At the ML-r2SCAN+rVV10 with HSE06 band edges level, LaTaO4(001) covered by AlP(110) shows an Ev(film) - Ev(substrate) of 2.82 eV.
At the ML-r2SCAN+rVV10 with HSE06 band edges level, MgAl2O4(111) covered by ZnIn2Te4(100) shows an Ev(film) - Ev(substrate) of 1.67 eV.
At the ML-r2SCAN+rVV10 with HSE06 band edges level, Pnma CaTiO3(001) on F-43m AlAs(110) shows an Ev(film) - Ev(substrate) of -3.58 eV.
According to ML-r2SCAN+rVV10 with HSE06 band edges, P-43m Cu3TaTe4(100) on F-43m ZnSe(100), fit 2 has an Ev(film) - Ev(substrate) of -0.04 eV.
At the ML-r2SCAN+rVV10 with HSE06 band edges level, InSe(0001) (P63/mmc) covered by NaF(100) shows an Ev(film) - Ev(substrate) of -2.85 eV.
According to ML-r2SCAN+rVV10 with HSE06 band edges, KO(111) covered by BaS(100) has an Ev(film) - Ev(substrate) of -0.34 eV.
At the ML-r2SCAN+rVV10 with HSE06 band edges level, ZnTe(110) covered by SrNb2O6(010) shows an Ev(film) - Ev(substrate) of -3.14 eV.
According to ML-r2SCAN+rVV10 with HSE06 band edges, C2/m As2Te3(001) on Fm-3m LiI(111) has an Ev(film) - Ev(substrate) of 0.91 eV.
At the ML-r2SCAN+rVV10 with HSE06 band edges level, HfSiO4(100) covered by Ca2V2O7(001) shows an Ev(film) - Ev(substrate) of 0.17 eV.
According to ML-r2SCAN+rVV10 with HSE06 band edges, FeS2(100) covered by SiO2(001) (P41212) has an Ev(film) - Ev(substrate) of -2.54 eV.
According to ML-r2SCAN+rVV10 with HSE06 band edges, F-43m CdSe(110) on P-3m1 SrMg2As2(0001) has an Ev(film) - Ev(substrate) of -0.65 eV.
According to ML-r2SCAN+rVV10 with HSE06 band edges, Fm-3m PbF2(111) on P-3m1 MgI2(0001) has an Ev(film) - Ev(substrate) of -0.62 eV.